# A fitted model's guesses (not calculations)

- Ag<sub>3</sub>AlBa<sub>2</sub>In<sub>4</sub> (space group P-4m2, No. 115): ML-r²SCAN (remark: probably metallic, and in good metals electrons carry most of the heat) minimum phonon thermal conductivity 0.40 W/(m K)
- Au<sub>7</sub>Hf<sub>2</sub>LiPd<sub>2</sub> (space group Pmm2, No. 25): ML-r²SCAN (remark: probably metallic, and in good metals electrons carry most of the heat) minimum phonon thermal conductivity 0.59 W/(m K)
- Cl<sub>3</sub>NP<sub>2</sub>Sr<sub>6</sub> (space group I2<sub>1</sub>3, No. 199): ML-r²SCAN+rVV10 minimum phonon thermal conductivity 0.58 W/(m K)
- Pd<sub>15</sub>Si<sub>2</sub>Sr<sub>2</sub>Te<sub>8</sub> (space group P3m1, No. 156): ML-r²SCAN (remark: probably metallic, and in good metals electrons carry most of the heat) minimum phonon thermal conductivity 0.52 W/(m K)
- Al<sub>2</sub>InPt (space group P4/mmm, No. 123): ML-r²SCAN (remark: probably metallic, and in good metals electrons carry most of the heat) minimum phonon thermal conductivity 0.65 W/(m K)
- Al<sub>3</sub>Ba<sub>2</sub>Ir<sub>2</sub> (space group C2/m, No. 12): ML-r²SCAN (remark: probably metallic, and in good metals electrons carry most of the heat) minimum phonon thermal conductivity 0.53 W/(m K)
- Al<sub>6</sub>La<sub>2</sub>Ni<sub>2</sub>Yb<sub>3</sub>Zn<sub>3</sub> (space group Cmcm, No. 63): ML-r²SCAN (remark: probably metallic, and in good metals electrons carry most of the heat) minimum phonon thermal conductivity 0.73 W/(m K)
- CaScBi2 (space group R-3m): ML-r²SCAN+rVV10 (remark: probably metallic, and in good metals electrons carry most of the heat) minimum phonon thermal conductivity 0.36 W/(m K)
- Ba<sub>2</sub>CoNi<sub>8</sub>O<sub>15</sub>Os (space group P-1, No. 2): ML-r²SCAN+U minimum phonon thermal conductivity 1.3 W/(m K)
- SbAs (space group I41md): ML-r²SCAN (remark: probably metallic, and in good metals electrons carry most of the heat) minimum phonon thermal conductivity 0.48 W/(m K)
- Co<sub>2</sub>InMo (space group P4/mmm, No. 123): ML-r²SCAN (remark: probably metallic, and in good metals electrons carry most of the heat) minimum phonon thermal conductivity 1.0 W/(m K)
- Sc10Tb3S3 (space group P-62m): ML-r²SCAN (remark: probably metallic, and in good metals electrons carry most of the heat) minimum phonon thermal conductivity 0.76 W/(m K)
- NiSiY (space group Pnma, No. 62): ML-r²SCAN (remark: probably metallic, and in good metals electrons carry most of the heat) minimum phonon thermal conductivity 1.1 W/(m K)
- F<sub>10</sub>MgSr<sub>4</sub> (space group I4/m, No. 87): ML-r²SCAN minimum phonon thermal conductivity 1.0 W/(m K)
- Mg10Mn3V5Ir12 (space group Cmcm): ML-r²SCAN (remark: probably metallic, and in good metals electrons carry most of the heat) minimum phonon thermal conductivity 0.9 W/(m K)
- LaIn2NiPd2 (space group P-3m1): ML-r²SCAN (remark: probably metallic, and in good metals electrons carry most of the heat) minimum phonon thermal conductivity 0.54 W/(m K)